Every entry in this file is a machine-learned estimate of what the listed functional would return, not a calculated or measured result. Some random noise has been added.

The ML-estimated HSE06 hybrid DFT prediction for the pair binding energy for neutral defects (positive if bound) of Cd on Ge's site next to Mo on Ge's site in diamond-cubic Ge (Fd-3m) is -0.21 eV.
In ML-estimated HSE06 hybrid DFT, the interstitial binding energy (relative to the existing neutral cluster and a distant neutral interstitial, positive if bound) associated with the P4V complex in α-germanium with Na at an interstitial site attached is 3.04 eV.
If you need the E_bind for neutral pair from neutral constituents (isolated defects minus complex) for B on Si's site next to La on Si's site in diamond cubic Si (Fd-3m), ML-estimated HSE06 hybrid DFT gives about 0.9 eV.
In the case of the vacancy-centred Ga2CV cluster in diamond cubic Si (Fd-3m), the total association energy (energy released when the vacancy and all dopants come together, all species neutral) from ML-estimated HSE06 hybrid DFT is 3.29 eV.
In the case of a pair made of Al at an interstitial site and an Al atom occupying a Si lattice site in zinc-blende SiGe (compositionally ordered alloy), the binding energy of the complex (neutral pair from neutral constituents, energy cost of separating the pair) from ML-estimated HSE06 hybrid DFT is about 1.88 eV.
If you need the binding energy (positive if they attract) (between neutral defects) for the O–Mn complex (O$_{i}$–Mn$_{Ge}$) in zinc blende Si$_{0.5}$Ge$_{0.5}$ (an ordered alloy), ML-estimated HSE06 hybrid DFT gives 0.9 eV.
For diamond-cubic Ge (Fd-3m) containing an interstitial Mo atom attached to a vacant site bordered by two C in substitutional positions (remark: all defects neutral), the interstitial trapping energy expected from ML-estimated HSE06 hybrid DFT is 4.7 eV.
For the pair binding energy for neutral defects (positive means attraction) of the Au-vacancy pair (Au(Ge)–V(Si)) in zinc-blende SiGe (F-43m, #216, ordered alloy), ML-estimated HSE06 hybrid DFT yields 1.39 eV.
The ML-estimated HSE06 hybrid DFT functional places the association energy (neutral pair from neutral constituents, positive if bound) for an interstitial aluminum atom next to an interstitial nickel atom (Al_i–Ni_i) in diamond cubic Si (Fd-3m, No. 227) at 1.1 eV.
In the ML-estimated HSE06 hybrid DFT description of a single BeN3V defect in diamond cubic Si, the cluster binding energy (isolated neutral vacancy and dopants minus the neutral cluster) is about 8.36 eV.
Entry for the Sb-Pt pair (Sb_Si–Pt_i) in zinc-blende Si0.5Ge0.5 (ordered mixed crystal): ML-estimated HSE06 hybrid DFT binding energy of the complex for neutral defects (positive if bound) = 0.53 eV.
ML-estimated HSE06 hybrid DFT E_bind for neutral defects (energy released on pairing) for a defect pair of substitutional calcium on the silicon site and substitutional chromium on the silicon site in zinc-blende Si₀.₅Ge₀.₅ (atomically ordered alloy): 0.6 eV.
